Surrogate-model predictions

zincblende SiC, pair made of an interstitial Na atom and an Au atom occupying a C lattice site
functional: surrogate HSE06 hybrid DFT
pairing energy (Au_C′′′ + Na_i^{•} ⇌ (Au_C–Na_i)′′, > 0 is attractive): 2.04 eV

diamond (C), pair made of an interstitial Cu atom and the vacancy
functional: ML-predicted HSE06 hybrid DFT
pairing energy (V_C′ + Cu_i′ ⇌ (V_C–Cu_i)′′, > 0 is attractive): 6.72 eV

bixbyite Sc2O3, pair made of an interstitial Fe atom and an O-site vacancy
functional: ML-HSE06 hybrid DFT
pairing energy (V_O^{••} + Fe_i^{••} ⇌ (V_O–Fe_i)^{••••}, > 0 is attractive): -0.69 eV

AlN, pair made of a N-site vacancy and an As atom occupying a N lattice site
functional: surrogate HSE06 hybrid DFT
pairing energy (As_N^{•} + V_N^{•} ⇌ (As_N–V_N)^{••}, > 0 is attractive): 0.45 eV

zincblende SiGe, pair made of an interstitial O atom and an interstitial N atom, an ordered alloy
functional: ML-estimated HSE06 hybrid DFT
pairing energy (Fermi energy at the conduction band edge, > 0 is attractive): 0.8 eV

monoclinic HfO2 in P21/c, vacancy of O next to interstitial N
functional: estimated HSE06 hybrid DFT
pairing energy (V_O^{×} + N_i′′′ ⇌ (V_O–N_i)′′′, > 0 is attractive): 1.01 eV

hexagonal La2O3 in P-3m1, pair made of a Cd atom occupying a La lattice site and an Al atom occupying a La lattice site
functional: ML-estimated HSE06 hybrid DFT
pairing energy (Al_La^{×} + Cd_La^{×} ⇌ (Al_La–Cd_La)^{×}, > 0 is attractive): 0.34 eV

cubic In2O3, pair made of a Mo atom occupying an In lattice site and a Ca atom occupying an In lattice site
functional: ML-estimated HSE06 hybrid DFT
pairing energy (neutral defects, > 0 is attractive): 2.67 eV

β-Si3N4, pair made of an interstitial Cr atom and an Al atom occupying a Si lattice site
functional: ML-estimated HSE06 hybrid DFT
pairing energy (Al_Si′ + Cr_i′ ⇌ (Al_Si–Cr_i)′′, > 0 is attractive): -0.31 eV

cubic Y2O3 in Ia-3, Mg on Y's site next to Na on Y's site
functional: surrogate HSE06 hybrid DFT
pairing energy (Mg_Y′ + Na_Y′ ⇌ (Mg_Y–Na_Y)′′, > 0 is attractive): 0.31 eV

GaN, pair made of a Ti atom occupying a Ga lattice site and a Mo atom occupying a Ga lattice site
functional: surrogate HSE06 hybrid DFT
pairing energy (neutral defects, > 0 is attractive): 0.41 eV

baddeleyite (ZrO2), pair made of a Lu atom occupying a Zr lattice site and an Al atom occupying a Zr lattice site
functional: ML-predicted HSE06 hybrid DFT
pairing energy (Al_Zr′ + Lu_Zr′ ⇌ (Al_Zr–Lu_Zr)′′, > 0 is attractive): 0.01 eV